Machine-learning estimates, not calculations

[ML-predicted HSE06] AsGa, Al_Ga-H_i: binding energy Eb for EF at the CBM (energy cost of separating the pair) = 0.24 eV
[estimated HSE06] GaInO4Zn in P2/m, monoclinic, Na_In-Ta_Ga, an ordered alloy: binding energy Eb for (Na_In-Ta_Ga) (q = 0) from Na_In (q = -2) + Ta_Ga (q = +2) (energy cost of separating the pair) = 1.38 eV
[estimated HSE06] monoclinic HfO2, Sn_Hf-H_i (remark: shallow levels aren't counted): transition level (1−/3−) above Ev = 4.81 eV
[estimated HSE06] GaN, Ge_Ga-Zn_Ga: binding energy Eb for neutral pair from neutral constituents (energy cost of separating the pair) = 3.38 eV